Estimates for ideal, clean interfaces

TiSb2(110)/AuBr(001) was studied in ML-r2SCAN+rVV10 (remark: this method failed a lab check: work of separation), where its work of separation equals 0.96 J/m².
Mo(100)/TaAs(001) was studied in ML-r2SCAN+rVV10, where its work of separation equals 4.89 J/m².
Within ML-r2SCAN+rVV10, YCu5(10-10)/AgGaS2(110) (remark: this method failed a lab check: work of separation) is found to have a work of separation of 2.4 J/m².
Within ML-r2SCAN+rVV10, YGe(111)/DyCl3(010) (remark: this method failed a lab check: work of separation) is found to have a work of separation of 0.76 J/m².
P-3m1 SiTe2(0001) on I4/mmm Rb2CaH4(001) was studied in ML-r2SCAN+rVV10 (remark: this method failed a lab check: work of separation), where its work of separation equals 0.24 J/m².
Within ML-r2SCAN+rVV10, P-3m1 Ge2As2Te5(0001) on Fm-3m Li2Te(111) is found to have a work of separation of 0.3 J/m².
ThIr5(0001)/PtIn2(111) was studied in ML-r2SCAN+rVV10, where its work of separation equals 3.09 J/m².
Within ML-r2SCAN+rVV10, V(110)/K2S3(110) (remark: this method failed a lab check: work of separation) is found to have a work of separation of 2.17 J/m².
Within ML-r2SCAN+rVV10, Pm-3m TiRe(110) on P63/mmc NiSb(10-11) is found to have a work of separation of 3.61 J/m².
the Pb(001)/Pd2Si(11−21) interface was studied in ML-r2SCAN+rVV10 (remark: this method has passed no lab check, and failed one on pairs that react), where its work of separation equals 1.49 J/m².
Pd7Se4(110)/MgO2H2(0001) was studied in ML-r2SCAN+rVV10 (remark: this method failed a lab check: work of separation), where its work of separation equals 0.51 J/m².
Be(10-10)/AlF3(01-12) was studied in ML-r2SCAN+rVV10 (remark: this method failed a lab check: work of separation), where its work of separation equals 0.72 J/m².
Pa(101)/AgCuS(001) was studied in ML-r2SCAN+rVV10 (remark: this method failed a lab check: work of separation), where its work of separation equals 3.38 J/m².
ZrTe3(001)/MnPd(110) was studied in ML-r2SCAN+rVV10, where its work of separation equals 1.43 J/m².
Fm-3m La(111) on C2/c SrSiO3(10-1) was studied in ML-r2SCAN+rVV10 (remark: this method failed a lab check: work of separation), where its work of separation equals 1 J/m².
Within ML-r2SCAN+rVV10, tetragonal YSi2(101)/Co2FeAl(110) is found to have a work of separation of 3.25 J/m².
Within ML-r2SCAN+rVV10, Nb3S4(11-20)/ZnSe(110) (remark: this method failed a lab check: work of separation) is found to have a work of separation of 0.32 J/m².
Within ML-r2SCAN+rVV10, Co2Si(101)/Zr2Si(211) is found to have a work of separation of 4.48 J/m².
Within ML-r2SCAN+rVV10, R-3m GaGeTe(0001) on F-43m BeTe(111)B is found to have a work of separation of 0.19 J/m².
Po(100)/NaBr(100) was studied in ML-r2SCAN+rVV10 (remark: this method failed a lab check: work of separation), where its work of separation equals 0.28 J/m².
TiGe2(010)/Pd13Te3(111) was studied in ML-r2SCAN+rVV10, where its work of separation equals 3.1 J/m².
Within ML-r2SCAN+rVV10, Ti2O3(01-12)/FeP2(001) (remark: this method failed a lab check: work of separation) is found to have a work of separation of 2.49 J/m².
Pm-3m TiRu(100) on P63/mmc Pt2B(0001) was studied in ML-r2SCAN+rVV10, where its work of separation equals 4.89 J/m².
Within ML-r2SCAN+rVV10, BeS(100)/AgCd2GaS4(100) is found to have a work of separation of 1.39 J/m².